Within ML-r2SCAN meta-GGA, rhombohedral La2C3N6 (space group R-3c) is found to have an ε(0) of 10.1.
GdSnBiO4 (space group P3m1) was studied in ML-r2SCAN meta-GGA, where its ε(0) equals 18.1.
hexagonal ordered MgSe0.75S0.25 (space group P6_3/mmc) was studied in ML-r²SCAN+rVV10, where its ε(0) equals 13.6.
Within ML-r2SCAN meta-GGA, RbCl2F7 (space group P-1) is found to have an ε(0) of 5.84.